All results below come from a machine-learned surrogate that estimates what the named method would give; none is a calculation or measurement. Some random noise has been added.

Within ML-predicted HSE06 hybrid DFT, the binding energy (positive if they attract) (between neutral defects) for F on Si's site next to interstitial Mn in zinc-blende SiGe (F-43m, an ordered alloy) comes to 2.2 eV.
Entry for Ca on Ge's site next to interstitial C in zinc-blende SiGe (F-43m, an ordered alloy): ML-predicted HSE06 hybrid DFT binding energy (isolated defects minus complex) for neutral defects = about 1.53 eV.
For Zn on Ge's site next to interstitial Cu in zinc-blende SiGe (F-43m, an ordered alloy), the E$_{bind}$ (positive = bound) for neutral defects at the ML-predicted HSE06 hybrid DFT level of theory is 1.77 eV.
Within ML-predicted HSE06 hybrid DFT, the trapping energy (energy released when the neutral cluster binds one more neutral interstitial) for the defect in diamond cubic elemental silicon made by adding a single sodium interstitial to the AlV complex comes to about 1.7 eV.
With exchange and correlation described by ML-predicted HSE06 hybrid DFT, the binding energy (positive if they attract) (between neutral defects) for interstitial Al next to interstitial Co in diamond-cubic Ge (Fd-3m) is 1.3 eV.
Note that the ML-predicted HSE06 hybrid DFT interstitial-to-cluster binding energy for an interstitial hydrogen atom added to the dopant-decorated vacancy Be4V in diamond-cubic germanium (Fd-3m) (remark: all defects neutral) is about 1.6 eV.
In the case of the vacancy-dopant cluster Mg3NV in diamond cubic Si (Fd-3m) (remark: all defects neutral), the total binding energy from ML-predicted HSE06 hybrid DFT is 6.1 eV.
ML-predicted HSE06 hybrid DFT predicts the binding energy (positive if they attract) (between neutral defects) for antimony on the germanium site complexed with chromium on the silicon site (SbGe–CrSi) in zinc-blende SiGe (ordered alloy phase) to be about 1.45 eV.
Within the ML-predicted HSE06 hybrid DFT approximation, the binding energy of the complex (neutral defects, positive = bound) for an arsenic–hafnium defect pair (As(Ge)–Hf(Ge)) in diamond-cubic germanium takes the value about 1.2 eV.
Within ML-predicted HSE06 hybrid DFT, the binding energy of the added interstitial for a vacant site bordered by two N in substitutional positions in diamond cubic silicon (Fd-3m) with niobium at an interstitial site attached (remark: all defects neutral) comes to 2.7 eV.
Based on ML-predicted HSE06 hybrid DFT, the binding energy (positive if they attract) (between neutral defects) for Nb on Ge's site next to interstitial Li in zinc-blende SiGe (F-43m, an ordered alloy) is estimated at 1.2 eV.
Turning to interstitial F next to interstitial Hf in diamond-cubic Ge (Fd-3m), the ML-predicted HSE06 hybrid DFT binding energy (positive if they attract) (between neutral defects) amounts to 2.0 eV.
For the complex formed when one titanium atom in an interstitial position joins the vacancy-dopant cluster MgV in diamond-cubic Ge (Fd-3m), the neutral-interstitial binding energy expected from ML-predicted HSE06 hybrid DFT is 2.3 eV.
The ML-predicted HSE06 hybrid DFT result for the pairing energy (> 0 is attractive) for neutral pair from neutral constituents of the chromium–vacancy pair in diamond-cubic Ge is 1.86 eV.
